Surrogate-model predictions

HfO2, Fe_i carrying total charge 0, monoclinic by ML-predicted r2SCAN -> migration enthalpy 2.33 eV
bixbyite In2O3, In vacancy immediately neighbouring the Be-on-In substitution by ML-predicted HSE06 -> pair binding energy (Be_In(+1) + v_In(0) → Be_In–v_In(+1)) 1.45 eV
wurtzite ZnO, interstitial Co paired with a vacant O site at nearest-neighbour distance by estimated HSE06 (remark: shallow levels aren't counted) -> CBM-referenced depth of ε(+3/+2) 1.49 eV
quartz-type GeO2, interstitial H in the -1 charge state by ML-HSE06 -> energy barrier for diffusion (excluding formation) 0.63 eV
4H-SiC (P63mc), substitutional Pt on the C site directly beside a single C interstitial by surrogate HSE06 (remark: shallow levels aren't counted) -> +2/+1 level relative to the VBM 1.15 eV
orthorhombic Si2N2O, nearest-neighbour pair of O on the N sublattice and Ga substituting for Si by ML-estimated HSE06 (remark: shallow levels aren't counted) -> transition level above valence band (0/-2) 5.4 eV
β-Ga2O3, substitutional lanthanum on the gallium sublattice next to substitutional yttrium on the gallium sublattice by ML-HSE06 (remark: shallow levels aren't counted) -> thermodynamic charge transition level (+1/0) from the valence band 0.58 eV
molybdenite (MoS2) (P63/mmc), 1NN complex of the P-on-S substitution with one Be atom in place of a host Mo atom by ML-predicted HSE06 -> binding energy (positive if they attract) (Be_Mo(-1) + P_S(-1) → Be_Mo–P_S(-2)) 0.35 eV
α-quartz SiO2 (P3221), nearest-neighbour configuration of Sc at a site normally held by Si and the As_Si substitutional defect by ML-HSE06 (remark: shallow levels aren't counted) -> energy of the 0/-2 transition above the valence band top 5.36 eV
In0.5Ga0.5As, with In and Ga in alternate (001) planes (the real alloy is mostly random), -1 state of the H interstitial by surrogate r2SCAN -> hopping barrier for long-range diffusion 0.77 eV
beta-Si3N4 (P63/m), C on N's site next to Sc on Si's site by ML-HSE06 -> binding energy for E_F pinned at the valence band's top 0.94 eV
alpha-Al2O3, sodium substituting for aluminum paired with an oxygen atom at an interstitial site by ML-estimated HSE06 (remark: shallow levels aren't counted) -> transition level below conduction band (+2/+1) 7.71 eV